Machine-learning estimates, not calculations

Compound	Symmetry	System	Method	Remark	Result
α-quartz silica	-	vacancy on the silicon sublattice complexed with an interstitial vanadium atom	ML-predicted DFT-HSE06	shallow levels aren't counted	transition level above valence band (-1/-2) 5.24 eV
C	Fd-3m	complex of a Sc_C substitution and interstitial sodium	ML-predicted HSE06	-	neutral-state association energy 5.55 eV
orthorhombic Si2N2O	-	nearest-neighbor pair of interstitial O and an I_N substitution	ML-estimated HSE06	-	binding energy of the complex formed via I_N(+2) + O_i(-1) → I_N–O_i(+1) 2.82 eV
diamond-cubic Ge	Fd-3m	Ga_Ge-I_Ge complex	surrogate HSE06	-	pair binding energy for a Fermi level at mid-gap 1.1 eV
InGaZnO4	P2/m	zinc atom occupying a gallium site beside substitutional barium on the indium sublattice, an ordered alloy	ML-estimated HSE06	shallow levels aren't counted	transition level above valence band (0/-1) 0.8 eV
GeO2	P3121	-1 state of the interstitial Ga atom, α-quartz	ML-estimated r2SCAN	-	rate-limiting migration barrier 1.16 eV
TiO2	I41/amd	interstitial F atoms carrying total charge +1, anatase	estimated HSE06	-	hopping barrier for long-range diffusion 2.07 eV
monoclinic HfO2	-	nearest-neighbor pair of a H_i interstitial and boron replacing a hafnium atom	estimated HSE06	-	neutral complex dissociation energy 5.82 eV
cubic BAs	-	N on the As sublattice adjacent to the Si-on-B substitution	ML-predicted HSE06	-	energy released by the reaction N_As(0) + Si_B(+1) → N_As–Si_B(+1) 0.62 eV
SiGe, ordered as zinc blende (the real alloy is random)	-	nearest-neighbour pair of substitutional Cd on the Ge site and the Y-on-Si substitution	ML-predicted HSE06	-	E_B (neutral) 1 eV
bulk 2H-MoS2	-	substitutional zinc on the molybdenum sublattice paired with a H_i interstitial	ML-estimated HSE06	-	binding energy (positive if they attract) (Zn_Mo(-1) + H_i(+1) → Zn_Mo–H_i(0)) 1.07 eV
wurtzite AlN	P63mc	first-neighbour pair formed by one O atom in place of a host N atom and the B_Al substitutional defect	estimated HSE06	-	defect-pair binding energy for B_Al(0) + O_N(+1) → B_Al–O_N(+1) 0.73 eV
cubic In2O3	-	first-neighbour pair formed by an extra Li atom between lattice sites and Zn occupying one In site	ML-HSE06	-	complex binding energy, Zn_In(0) + Li_i(+1) → Zn_In–Li_i(+1) 0.39 eV
cubic BN	-	Ca on B's site next to a vacancy of N	estimated HSE06	shallow levels aren't counted	0/-1 charge-state transition energy above the VBM 4.75 eV
monoclinic ZrO2	-	N_O-Cl_i pair	surrogate HSE06	-	E_B (neutral) 1.76 eV
tetragonal SnO	-	first-neighbour pair formed by Be substituting for Sn and Sc on the Sn sublattice	ML-estimated HSE06	-	neutral complex dissociation energy 0.54 eV